## Al1 Sc3 V2 in #71
ML-r²SCAN+rVV10 results
fraction of daylight transmitted by a 10-nm-thick film: 23.7 %